Estimates, from a fitted model

For each compound: ML-estimated θ_D [kelvins]; ML-estimated atomic volume Ω [Å³]; ML-estimated bulk modulus B [GPa]
NbPdV2 intermetallic | 359 15.0 204
Al1.01Co0.4554Mn0.0396Ni0.495 intermetallic | 528 12.1 164
NaIn2Au intermetallic | 185 22 49.7
Sr2Cr2.8Bi0.2As2O2 | 297 17.3 73
yttrium tungstate | 281 16.7 45.3
Bi1.4Sb0.6Rh3.5S2 | 216 18.3 117
Hf0.96N0.97O0.01Zr0.04 | 436 11.5 265
ordered Ge2.5Si0.5Mo | 473 15.6 149